Within ML-r²SCAN, the interchange of one In atom and one Eu atom in EuInF6 (space group R-3) (charge: 0) is found to have an E_f (close antisite pair) of 1.90 eV.
a delafossite PtCoO2(0001) contact on cubic InSb(110) was studied in ML-r2SCAN+rVV10 with HSE06 band edges (remark: this method failed a lab check), where its barrier height ΦBn equals -0.20 eV.
Within ML-r²SCAN, DyLuHf3N6 (space group Cccm) (temperature: 300) is found to have a Tr(κL)/3 of the isotopically pure material at 300 K (BTE, r2SCAN functional) of 10.1 W/(m·K).
Within ML-HSE, a rubidium arsenate(011) slab (space group Pnma) (from the bulk band edges) is found to have a valence band maximum below the vacuum level of 5.38 eV.
Within ML-r²SCAN, Mg3Ga12As14 (space group P3m1) is found to have an effective hole mass of 0.59 m_e.
a BaSrSi(10-17) slab (space group R32) (from the bulk band edges) was studied in ML-r²SCAN, where its valence band maximum below the vacuum level equals 2.32 eV.
an Y6Au2AsTe3(001) slab (space group C2/m) was studied in ML-r2SCAN+rVV10, where its E_vac − EF equals 4.07 eV.
Within ML-r²SCAN, PtCu2Zn (space group P3) is found to have a shear modulus μ of 51 GPa.
LiSrP3O9 (space group P-1) (T/K = 300) was studied in ML-r²SCAN, where its lattice thermal conductivity without isotope scattering equals 2.04 W/(m·K).
InIrPdSi2 (space group I-4m2) was studied in ML-r²SCAN, where its estimated energy gap equals 0.00 eV.
Diffusion of interstitial O in lanthanum gallate (space group Pnma) (ion charge: -2, path: the easiest) was studied in ML-r2SCAN+U on a learned potential's paths, where its migration energy ΔEm equals 0.36 eV.
Within ML-r²SCAN, a neutral Lu vacancy in LaLuO3 (space group P63cm) (Lu-rich) is found to have a ΔEf of 13.18 eV.